Output of a DFT surrogate for real and hypothetical materials

When the (1 0 2) surface plane of Ti2OsC2Ge2 (space group #122) is calculated with ML-r²SCAN, the work function is 4.27 eV.
We ran ML-GGA-PBEsol on Sr8Ca3Ta6Ni2O26 (space group C2/m) and found that its energy of formation is -2.91 eV per atom.
When amorphous silicon niobium oxynitride (Nb/(Si+Nb) = 0.3, N/(N+O) = 0.29) is calculated with ML-r2SCAN+rVV10 (remark: a learned potential made the glass), the formation energy is -2.30 eV/atom.
When the (0 1 0) surface plane of Ti3Ag2Ge3 (space group #59) is calculated with ML-RPBE, the adsorption energy of Cl by RPBE is -1.13 eV.
When Cs7LiY8Sb8S4 (space group #36) is calculated with ML-r2SCAN+rVV10, the plasma frequency is 1.02 eV.
We ran ML-r²SCAN on the (01-15) surface of CaLaAlGeO6 (space group R3) and found that its surface energy is 1.45 J/m².
We ran ML-r²SCAN on NaCa2OsO6 (space group Fm-3m) and found that its plasma frequency is 1.08 eV.
When Cd4TeSe3 (space group Pmm2) is calculated with ML-B3LYP, the static permittivity is 9.9.
When K2MgH2 (space group #139) is calculated with ML-r2SCAN+rVV10, the bulk modulus is 12.4 GPa.
We ran ML-r²SCAN on ScBiO3 (space group Pnma) (remark: without LO-TO splitting) and found that its top optical phonon is 623 cm⁻¹.
We ran ML-r²SCAN on Ca2As2O7 (space group #74) and found that its electronic permittivity by r2SCAN is 3.81.
We ran ML-r2SCAN+rVV10 with HSE06 band edges on ruthenium(0001) on top of calcium carbonate (10−14) and found that its electron barrier is 3.59 eV.